Rough figures, taken from calculations and perturbed at random.

We consider Cu migration by the interstitial mechanism in HfO2 (Pca21, polar orthorhombic, charge +1), for which the approximate DFT (r2SCAN) activation barrier for migration along the (0 1 0) plane (upper bound) is about 1.7 eV.
Q: What is the approximate r2SCAN+rVV10 with HSE06 band edges conduction band offset ΔEc (positive if lower in the bottom layer) for the YOBr/SnSe2 vdW heterojunction? A: 2.8 eV.
Turning to Fe_Ga or Fe_In at the In0.25Ga0.75N/GaN(0001) interface (2.85×10¹⁴ per cm²) (remark: a nearly equal site gives another shift), the approximate DFT (r2SCAN) impurity segregation energy (interface minus bulk In0.25Ga0.75N) amounts to 0.11 eV.
This section concerns 1L PtSe2/Hf(0001), whose ideal work of separation (unrelaxed) in approximate r2SCAN+rVV10 is about 2.76 J m-2.
Approximate hybrid DFT (HSE06) puts the Eb for neutral defects (isolated defects minus complex) for a substitutional C atom neighboring C in an interstitial position in Si (silicon) at about 1.22 eV.
If approximate hybrid DFT (HSE06) is used for substitutional F on the O site neighboring H in an interstitial position in monoclinic hafnium oxide, the resulting Eb for neutral defects (isolated defects minus complex) is about 2.64 eV.
The table lists the approximate DFT (r2SCAN) grain boundary segregation energy for the lowest-energy site for Ca in Mo at 550 K as about -2.05 eV.
The approximate HSE06 + SOC result for the valence band offset ΔEv (positive if lower in the second layer) of the junction between InAlP (In content 62.5%) and ZnSe, coherently strained to (110)-oriented GaAs is about 0.06 eV.
Within the approximate HSE06 + SOC approximation, the conduction band offset ΔEc (positive if lower in the first layer) for the junction between AlGaAs (Al content 87.5%) and Ge, coherently strained to (110)-oriented Al0.875Ga0.125As (remark: this method failed a lab check: barrier for electrons) takes the value about -0.1 eV.
In the case of a VGe2 contact to ZnTe(001) (remark: this method failed its lab check), the p-type Schottky barrier from approximate r2SCAN with HSE06 band edges is about 1.06 eV.
[approximate DFT (r2SCAN)] The energy change on moving from the main interface site to an interstitial site in the bulk of silicon for Cl as an interstitial at the interface of GaP on Si(001) (1.69×10¹⁴ per cm²) is 0.04 eV.
The approximate DFT (r2SCAN) data give the dopant segregation energy (interface minus Si bulk) for C in place of Si at the interface of GaP on Si(001) (0.84×10¹⁴ per cm²) as about -0.38 eV.
Evaluating the conduction band offset ΔEc (positive if lower in the first layer) for the junction between Ge and SiGe (Ge content 65.625%), coherently strained to (001)-oriented Ge with approximate HSE06 + SOC gives about -0.1 eV.
This section concerns Re migration by the vacancy mechanism in Rh (Fm-3m, fcc, on Rh's site, paired with a vacancy of Rh), whose Qd in approximate DFT (r2SCAN) is about 4.38 eV.
Approximate hybrid DFT (HSE06) predicts the Em along [0 1 0] for interstitial Co (Co(i)) diffusion in InGaZnO4 (IGZO) (P2/m, #10, ordered crystalline, q=+2, unpaired electrons: 3) to be about 0.4 eV.
Applied to Si on Al's site next to interstitial H in alpha-Al2O3 (R-3c), approximate hybrid DFT (HSE06) gives the (0/-) charge transition level below the CBM as 1.8 eV.
Our approximate hybrid DFT (HSE06) estimate of the migration barrier in all three dimensions for Ge migration by the interstitial mechanism in GaAs (F-43m, zinc-blende, charge 0) is about 0.63 eV.
The approximate r2SCAN+rVV10 with HSE06 band edges prediction for the valence band offset ΔEv (positive if lower in the substrate) of a trigonal GeO2(10-10)/YScO3(110) heterostructure is -1.18 eV.
